{"formula": "BeHg2O3", "sg": "Cc", "xc": "ML-r²SCAN", "isotope-pure κ_ph at T = 300 K, averaged over directions (BTE, r2SCAN) [W m⁻¹ K⁻¹]": 1.22}
{"formula": "Ni3Mn2O8", "sg": "C2/m", "xc": "ML-r2SCAN+U", "static dielectric constant ε_0": 12.2}
{"formula": "Mg2BeSeS2", "sg": "Cmc21", "case": "P on S's site", "xc": "ML-HSE06", "remark": "further charges may be stable", "E(0/1−) - E_VBM [eV]": 1.61}
{"formula": "Sn3Y5P", "sg": "P63/mcm", "xc": "ML-r²SCAN", "E_form [eV atom⁻¹]": -1.12}
{"formula": "amorphous Si47Sr24Al15Pd14 oxide", "xc": "ML-r2SCAN+rVV10", "remark": "a learned potential made the glass", "E [GPa]": 67}
{"formula": "Tl(0001) on HfO2(100) (polar orthorhombic hafnia structure)", "xc": "ML-r2SCAN+rVV10 with HSE06 band edges", "φ_Bn [eV]": 1.46}
{"formula": "AlMg2CuSe4", "sg": "I-4", "xc": "ML-r²SCAN", "estimated energy gap [eV]": 1.94}
{"formula": "In0.0625Al0.3125Ga0.625As–Ge heterointerface, pseudomorphic on GaAs(001)", "xc": "ML-HSE06 + spin-orbit coupling", "remark": "this method failed a lab check", "conduction band offset E_c(Ge) − E_c(In0.0625Al0.3125Ga0.625As) [eV]": -0.16}